ML estimates.

Formula; Symmetry; Theory; Absorption of a small sphere in water (400 to 700 nm) [μm²/μm³]
Ga2InNb; P4/mmm, No. 123; ML-r2SCAN; 9.5
NiTi2W; Cm, No. 8; ML-r2SCAN; 11.6
Ti4Ni2OsAu; P4/mmm; ML-r2SCAN; 11.3
Ba2Cu4GaNi3; P-4m2, No. 115; ML-r2SCAN; 21.7
Si2Y2Zn; C2/m, No. 12; ML-r2SCAN; 13.2
CrIr2Ti; I4/mmm, No. 139; ML-r2SCAN; 7.13
InMg3Pt4; R-3m, No. 166; ML-r2SCAN; 23.8
TiCrZn4; F-43m; ML-r2SCAN; 11.2
HfIrSc; Cmcm, No. 63; ML-r2SCAN; 14.8
Ag4Ga3LaMg11Ru2; P1, No. 1; ML-r2SCAN; 15.3
AgMnTa2; Fm-3m, No. 225; ML-r2SCAN; 11.1
CuLaV10W; Cmmm, No. 65; ML-r2SCAN; 11.5